Estimated by a model fitted to DFT

Cr(110) on a KMgF$_3$(110) substrate
functional: ML-estimated r2SCAN+rVV10
remark: this method failed a lab check: a work of adhesion's change between two substrates
interfacial work of separation: 0.83 J/m²